Estimates, from a fitted model

For each compound: ML-estimated volume per atom [Å³]; ML-estimated linear thermal expansivity [10⁻⁶/K]; ML-estimated formation enthalpy [eV/atom]; ML-estimated Debye temperature [kelvin]
Mo₆NaBr₄O₂, 21.2 20 -0.88 180
ScC4BrO10, 16.41 14 -1.64 307
PSNF₆, 14.97 32 -1.87 194
ScKSe₂, 25.8 17 -1.84 277
N2TbTe2, 20.4 13 -0.58 229
Zn₃Co₄ReO₁₂, 9.97 9 -1.54 472
LiAgSnFe, 16.06 18 -0.10 263
Cd₂TeO₅, 12.44 11 -1.35 371
HfCsPO5, 15.65 8 -3.12 370
Pr₃PI₃ (I4₁32), 34.0 20 -1.62 166
CrPrHO₅, 12.81 13 -2.33 351
Pr₁.₉Nd₀.₁O₃ (P2₁/c), 16.15 11 -3.72 357
V₂Li₃GdO₈, 12.13 13 -2.75 436
VSBr₃, 27.2 28 -0.83 147
Bi₃Mg₄I₁₃F₃₆, 19.47 24 -1.86 173
PH₇CNO₄, 8.67 28 -1.07 356